Estimated by a model fitted to DFT

Si-I, palladium–palladium complex (Pd_Si–Pd_Si) by ML-predicted HSE → pairing energy for Pd_Si[+1] + Pd_Si[+1] ⇌ (Pd_Si–Pd_Si)[+2] (positive means attraction) 0.89 eV